Surrogate-model predictions

monoclinic ZrO2 in P21/c, Hf on Zr's site next to W on Zr's site
functional: surrogate HSE06
remark: shallow levels aren't counted
donor level (+/0) above E_v: 3.51 eV

monoclinic hafnium zirconium oxide (HfZrO4) in Pc, Sb–In defect pair (SbZr–InZr), compositionally ordered alloy
functional: estimated HSE06
E_b (In_{Zr}^0 + Sb_{Zr}^+ → (In_{Zr}-Sb_{Zr})^+, positive = bound): 0.11 eV

rutile SnO2 in P42/mnm, Mg on Sn's site next to interstitial Na
functional: ML-HSE06
E_b (Mg_{Sn}^0 + Na_{i}^+ → (Mg_{Sn}-Na_{i})^+, positive = bound): 0.53 eV

gallium nitride (GaN), Mo_{i} diffusion, charge state +1
functional: ML-HSE06
migration barrier: 1.4 eV

4H-SiC in P6_3mc, Sn–vacancy pair moving on the Si sublattice, charge state +2
functional: surrogate HSE06
migration barrier: 7.02 eV

beta-Ga2O3, Na–Cl defect pair (NaGa–ClO)
functional: ML-predicted HSE06
E_b (Fermi level at the host's own trapped hole's level, positive = bound): 0.54 eV

α-SnO, vacancy–S defect pair (VO–SO)
functional: estimated HSE06
remark: shallow levels aren't counted
transition level (2+/0) above E_v: 0.32 eV

cubic Sc2O3 in Ia-3, Al on Sc's site next to La on Sc's site
functional: ML-predicted HSE06
E_b (Fermi level at the conduction band minimum, positive = bound): 0.31 eV

cubic Y2O3, Cu–B defect pair (Cu_{i}–B_{Y})
functional: estimated HSE06
remark: shallow levels aren't counted
transition level (+/−) below E_c: 1.19 eV

zinc oxide (ZnO), Pt_{i} diffusion, charge state +2
functional: ML-predicted r2SCAN
migration barrier: 1.02 eV

monoclinic indium gallium zinc oxide (InGaZnO4) in P2/m, Lu–Hf defect pair (LuIn–HfZn), compositionally ordered alloy
functional: surrogate HSE06
E_b (Hf_{Zn}^2+ + Lu_{In}^0 → (Hf_{Zn}-Lu_{In})^2+, positive = bound): 0.13 eV

ordered zinc-blende SiGe in F-43m, Al_{i} diffusion, charge state +3
functional: surrogate r2SCAN
migration barrier: 1.2 eV